# Estimates from a network trained on simulations for materials that may not exist (not simulated directly)

Crystal & Space group & System & Functional & Defect formation energy [eV] \\
\hline
Pb4PtIr3O14 & R-3m & neutral O vacancy, O-rich & ML-GGA-PBEsol & 0.2 \\
RhPt2 & P21/c & neutral Pt vacancy (V_Pt), Pt-rich limit & ML-r2SCAN meta-GGA & 1.3 \\
YCaAs & P-62m & neutral Ca vacancy (V_Ca), Ca-rich limit & ML-r2SCAN meta-GGA & 1.2 \\
Sr3Al3NSi2O14 & C2/m & neutral Sr vacancy, Sr-rich & ML-r2SCAN meta-GGA & 11.1 \\
CdScY2C2 & P63/mmc & neutral C vacancy (V_C), C-rich limit & ML-DFT-LDA & 1.3 \\
LaMn2Pd & I4mm & neutral Pd vacancy (V_Pd), Pd-rich limit & ML-r2SCAN meta-GGA & 2.2 \\
Nb6Cr2In2Si2Pd5 & Ibam & neutral Cr vacancy (V_Cr), Cr-rich limit & ML-r2SCAN meta-GGA & 1.5 \\
SrNiAu11 & C2/m & neutral Au vacancy, Au-rich & ML-r2SCAN meta-GGA & 0.4 \\